ML estimates for possibly hypothetical materials:

ML-r2SCAN run on Mn2FePt2 (#58) finished: width of the hyperbolic region = 0.000 eV
ML-r2SCAN run on LaPt2GaAl (#129) finished: width of the hyperbolic region = 0.000 eV